Estimates for ideal, clean interfaces

Q: What does estimated r2SCAN+rVV10 give for the Al (001)/Al-terminated 211 MAX-type Nb$_{2}$AlC (0001) interface (remark: this method has passed no lab check, and failed one on pairs that react)?
A: The reversible work per unit area to separate the interface into two free surfaces is 2.55 J/m2.

Q: What does estimated r2SCAN+rVV10 give for Cs (110)/MoB$_{2}$ (01$\bar{1}$2)?
A: The work per unit area to separate the interface into two free surfaces is 1.1 J/m2.

Q: What does estimated r2SCAN+rVV10 give for the Na (110)/rock salt-type ZrN (001) interface (remark: this method has passed no lab check, and failed one on pairs that react)?
A: The reversible work per unit area to separate the interface into two free surfaces is 0.74 J/m2.

Q: What does estimated r2SCAN+rVV10 give for ZrGe$_{2}$ (010)/TbMg (100)?
A: The work per unit area to separate the interface into two free surfaces is 3.3 J/m2.

Task: estimate the estimated r2SCAN+rVV10 result for CaBr$_{2}$ (010)/RbNdO$_{2}$ (10$\bar{1}$4).
Answer: work per unit area to separate the interface into two free surfaces 0.36 J/m2

Q: What does estimated r2SCAN+rVV10 give for the Li (110)/Ta-terminated TaN (0001) (tungsten carbide type) interface (remark: this method has passed no lab check, and failed one on pairs that react)?
A: The reversible work per unit area to separate the interface into two free surfaces is 2.66 J/m2.

Q: What does estimated r2SCAN+rVV10 give for P63/mcm Zr5Si3(0001) on P63/mcm Sc5Ge3(0001)?
A: The work per unit area to separate the interface into two free surfaces is 3.56 J/m2.

Task: estimate the estimated r2SCAN+rVV10 result for tetragonal MoO$_{2}$ (100)/As$_{2}$O$_{5}$ (101) (remark: this method failed a lab check: work of separation).
Answer: work per unit area to separate the interface into two free surfaces 1.09 J/m2

Task: estimate the estimated r2SCAN+rVV10 result for Mg$_{3}$NF$_{3}$ (100)/AgAlSe$_{2}$ (101).
Answer: work per unit area to separate the interface into two free surfaces 0.53 J/m2

Task: estimate the estimated r2SCAN+rVV10 result for the Ba (110)/WSi-terminated W5Si3-type W$_{5}$Si$_{3}$ (110) interface (remark: this method has passed no lab check, and failed one on pairs that react).
Answer: reversible work per unit area to separate the interface into two free surfaces 2.08 J/m2

Task: estimate the estimated r2SCAN+rVV10 result for the Au (111)/wurtzite-type AlN (11$\bar{2}$0) interface (remark: this method failed its lab check).
Answer: reversible work per unit area to separate the interface into two free surfaces 1.34 J/m2

Task: estimate the estimated r2SCAN+rVV10 result for the Fm-3m Cs2PtCl6(110)/P21/c La2SiO5(100) interface.
Answer: work per unit area to separate the interface into two free surfaces 0.39 J/m2

Q: What does estimated r2SCAN+rVV10 give for Pd$_{4}$S (110)/Ti (10$\bar{1}$0)?
A: The work per unit area to separate the interface into two free surfaces is 5.47 J/m2.

Task: estimate the estimated r2SCAN+rVV10 result for Cr$_{2}$AlC (10$\bar{1}$0)/VH$_{2}$ (110).
Answer: work per unit area to separate the interface into two free surfaces 2.67 J/m2

Task: estimate the estimated r2SCAN+rVV10 result for Fm-3m NbN(100) on Immm Na2PtO2(010) (remark: this method failed a lab check: work of separation).
Answer: work per unit area to separate the interface into two free surfaces 1.46 J/m2

Q: What does estimated r2SCAN+rVV10 give for Rb$_{2}$Se$_{3}$ (110)/HfSe$_{2}$ (0001)?
A: The work per unit area to separate the interface into two free surfaces is 0.27 J/m2.

Q: What does estimated r2SCAN+rVV10 give for LaPt$_{2}$ (111)/BaSb$_{2}$O$_{6}$ (11$\bar{2}$0) (remark: this method failed a lab check: work of separation)?
A: The work per unit area to separate the interface into two free surfaces is 3.42 J/m2.

Task: estimate the estimated r2SCAN+rVV10 result for P-6m2 TaN(10-11) on Fd-3m Si(100) (remark: this method failed a lab check: work of separation).
Answer: work per unit area to separate the interface into two free surfaces 3.21 J/m2

Q: What does estimated r2SCAN+rVV10 give for CoPt (100)/SrNb$_{4}$O$_{6}$ (001)?
A: The work per unit area to separate the interface into two free surfaces is 1.83 J/m2.

Q: What does estimated r2SCAN+rVV10 give for NbIr (110)/Ce$_{2}$N$_{2}$Se (01$\bar{1}$1) (remark: this method failed a lab check: work of separation)?
A: The work per unit area to separate the interface into two free surfaces is 2.74 J/m2.

Task: estimate the estimated r2SCAN+rVV10 result for Cr$_{2}$AlC (10$\bar{1}$0)/Fe$_{3}$Al (110).
Answer: work per unit area to separate the interface into two free surfaces 3.6 J/m2

Q: What does estimated r2SCAN+rVV10 give for ThTe (100)/GaAs (110) (remark: this method failed a lab check: work of separation)?
A: The work per unit area to separate the interface into two free surfaces is 2.83 J/m2.

Task: estimate the estimated r2SCAN+rVV10 result for Pt$_{2}$B (10$\bar{1}$0)/HfC (100).
Answer: work per unit area to separate the interface into two free surfaces 3.29 J/m2

Q: What does estimated r2SCAN+rVV10 give for P63/mmc Cd(0001) on P63/mmc Co(10-11)?
A: The work per unit area to separate the interface into two free surfaces is 2.18 J/m2.